Surrogate-model predictions

Crystal, Space group, System, Method, Neutral binding energy [eV]
monoclinic HfO2, P21/c, nearest-neighbour pair of Li substituting for Hf and F at an interstitial site, ML-HSE06, 0.63